Estimates for ideal, clean interfaces

When TaN(101̄0) [P6̄m2] deposited on tetragonal Sr₂Nb₅O₉(001) is calculated with surrogate r²SCAN+rVV10, the ideal work of separation (W_sep) is 2.03 J/m2. We ran surrogate r²SCAN+rVV10 on cubic Au(111) deposited on cubic Cs₂TeCl₆(111) (remark: this method failed a lab check: work of separation) and found that its ideal work of separation (W_sep) is 0.36 J/m2.